ML estimates for real and hypothetical materials (not calculations):

Calculations on bilayer AgAlAs2Se6 with ML-r2SCAN+rVV10 (remark: this method failed a lab check) yield an ideal work of separation of 0.271 J m-2.